Ag7Zn2Sn2 (space group Cm) by ML-r²SCAN → Drude plasma energy ħΩ_p 5.8 eV
triclinic PdS₂Se₂ (space group P1̄) by ML-r²SCAN → Drude plasma energy ħΩ_p 2.5 eV
rhombohedral Ti₄W₉ (space group R3̄m) by ML-r²SCAN → Drude plasma energy ħΩ_p 4.3 eV
monoclinic Sb₂Sc₃Se (space group C2/m) by ML-r²SCAN+rVV10 → Drude plasma energy ħΩ_p 3.6 eV